Properties predicted by machine learning (not simulated directly):

formula  theory  remark  electron barrier from the first layer into the second [eV]
InP0.6875As0.3125/GaSb0.9375As0.0625 heterostructure (substrate: InAs(001))  ML-HSE06 + SOC  this method failed a lab check  0.50
In0.25Ga0.75As0.3125Sb0.6875/AlSb0.8125As0.1875 heterostructure (substrate: GaSb(001))  ML-HSE06 + SOC  this method failed a lab check  0.76
AlSb0.1875As0.8125/In0.0625Al0.625Ga0.3125As heterostructure (substrate: GaAs(001))  ML-HSE06 + SOC  this method failed a lab check  0.25
In0.0625Al0.125Ga0.8125As0.3125Sb0.6875/In0.375Al0.1875Ga0.4375As heterostructure (substrate: InP(001))  ML-HSE06 + SOC  this method failed a lab check  -0.43
Al0.1875In0.8125As/Al0.75In0.25As heterostructure (substrate: CdSe(110))  ML-HSE06 + SOC  this method failed a lab check  0.58
Ga0.875In0.125As/Ga0.5625In0.4375As heterostructure (substrate: In0.125Ga0.875As(001))  ML-HSE06 + SOC  this method failed a lab check  -0.18
Ga0.875Al0.125P/Ga0.5Al0.5P heterostructure (substrate: GaP(001))  ML-HSE06 + SOC  this method failed a lab check  -0.24
Sn0.125Si0.875/Ge0.84375Si0.15625 heterostructure (substrate: Si(001))  ML-HSE06 + SOC  this method failed a lab check  0.35